Values estimated by a neural network for possibly hypothetical materials (not simulated directly)

[ML-r2SCAN+rVV10] B2 F28 Mg5 Pd3 (space group No. 176): ΔE_f = -2.74 eV per atom
[ML-r2SCAN+rVV10] CuPd(110)/BN(0001) (layered boron nitride type) (remark: this method failed a lab check): work of separation = 0.56 J m-2
[ML-r2SCAN+rVV10] amorphous Ga65In29Sn6 oxide (remark: a learned potential made the glass): formation energy E_f = -1.92 eV per atom
[ML-r²SCAN] (20-1)-oriented F7 K2 Pa1 surface (space group No. 15), from the bulk band edges: IP = 9.00 eV
[ML-r2SCAN+rVV10] Ta3N5(110) (Cmcm) with a V3Ge(100) (Pm-3n) overlayer (remark: this method failed a lab check): work of separation = 3.21 J m-2
[ML-HSE06 + SOC] interface of Al0.3125Ga0.6875As0.5P0.5 with Ga0.3125In0.6875P, strained to GaAs (001) (remark: this method failed a lab check): valence band step from In0.6875Ga0.3125P to Al0.3125Ga0.6875As0.5P0.5 = 0.07 eV
[ML-r2SCAN+U] Ba15 Cu8 O48 Pd1 W8 (space group No. 25) (remark: without LO-TO splitting): highest Γ-point phonon frequency = 855 cm^-1
[ML-r2SCAN+rVV10 with HSE06 band edges] Cd(0001)/zabuyelite-structured Li2CO3(001): n-type barrier height = 3.38 eV
[ML-HSE06 + SOC] interface of GaN with In0.125Al0.5625Ga0.3125N, strained to In0.125Ga0.875N (10−10) (remark: this method failed a lab check): valence band step from In0.125Al0.5625Ga0.3125N to GaN = 0.24 eV
[ML-r2SCAN+rVV10 with HSE06 band edges] monolayer α-In2Se3 (octahedral In down) on IrO2(110) (remark: this method failed a lab check): n-type barrier height = 0.13 eV
[ML-r2SCAN on a learned potential's paths] N1 Ti3 Zn3 (space group No. 227), zinc vacancy (V_Zn) diffusion, path: the easiest: migration barrier E_m = 0.63 eV
[ML-r2SCAN with HSE06 band edges] Al2 S4 Sr1 (space group No. 14), nitrogen-for-sulfur substitution, defect formation energy minimized over growth conditions (remark: further charges may be stable): formation energy for E_F in the middle of the band gap = 1.45 eV